Surrogate-model predictions

The Ta_B–V_B complex in the -3 charge state in zinc-blende BAs was studied in ML-estimated HSE06, where its activation energy for migration equals 3.8 eV. A complex of copper on the indium site and molybdenum at an indium site in bixbyite In2O3 (Ia-3) was studied in ML-predicted HSE06, where its fixed-charge binding energy (q = +3) equals 0.48 eV.